a-YO0.91N0.39/3C-SiC heterojunction; ML-r2SCAN with hybrid band edges (remark: a learned potential made the glass; this method failed a lab check); electron barrier: 1.6 eV
a-P0.8Dy0.2O1.67N0.42/SiGe heterojunction; ML-r2SCAN with hybrid band edges (remark: a learned potential made the glass; this method failed a lab check; 4f levels left out); electron barrier: 3.7 eV
a-BeSiO3/InGaP2 heterojunction; ML-r2SCAN with hybrid band edges (remark: a learned potential made the glass; this method failed a lab check); electron barrier: 3.7 eV
amorphous Zn0.6Hf0.4O1.4 on monolayer WSe2; ML-r2SCAN with hybrid band edges (remark: a learned potential made the glass; this method failed a lab check); electron barrier: 0.8 eV
a-P0.7In0.3O2.35/InAs heterojunction; ML-r2SCAN with hybrid band edges (remark: a learned potential made the glass; this method failed a lab check); electron barrier: 3.7 eV
amorphous La0.6Sr0.4O1.3 on GaN; ML-r2SCAN with hybrid band edges (remark: a learned potential made the glass; this method failed a lab check); electron barrier: 1.4 eV
a-Br0.9Ge0.1O1.1/4H-SiC heterojunction; ML-r2SCAN with hybrid band edges (remark: a learned potential made the glass; this method failed a lab check); electron barrier: 0.8 eV
a-Sn0.9Zr0.1O2/4H-SiC heterojunction; ML-r2SCAN with hybrid band edges (remark: a learned potential made the glass; this method failed a lab check); electron barrier: -1.8 eV
a-Zr2La2O7/4H-SiC heterojunction; ML-r2SCAN with hybrid band edges (remark: a learned potential made the glass; this method failed a lab check); electron barrier: 0.3 eV
amorphous Ge0.7Zr0.3O2 on InGaP2; ML-r2SCAN with hybrid band edges (remark: a learned potential made the glass; this method failed a lab check); electron barrier: 1.3 eV
a-Zr0.8Si0.2S1.22N0.52/Ge heterojunction; ML-r2SCAN with hybrid band edges (remark: a learned potential made the glass; this method failed a lab check); electron barrier: 1.3 eV
amorphous Pr0.7Ca0.3O1.35 on GaN; ML-r2SCAN with hybrid band edges (remark: a learned potential made the glass; this method failed a lab check; 4f levels left out); electron barrier: 1.3 eV
amorphous HfO2 on GaN; ML-r2SCAN with hybrid band edges (remark: a learned potential made the glass; this method failed a lab check); electron barrier: 1.9 eV
amorphous TaHoO4 on monolayer WSe2; ML-r2SCAN with hybrid band edges (remark: a learned potential made the glass; this method failed a lab check; 4f levels left out); electron barrier: 1.4 eV
a-La0.8Y0.2O1.09N0.27/1L-MoS2 heterojunction; ML-r2SCAN with hybrid band edges (remark: a learned potential made the glass; this method failed a lab check); electron barrier: 2.6 eV
a-Ba0.7Ge0.3O1.3/4H-SiC heterojunction; ML-r2SCAN with hybrid band edges (remark: a learned potential made the glass; this method failed a lab check); electron barrier: 0.1 eV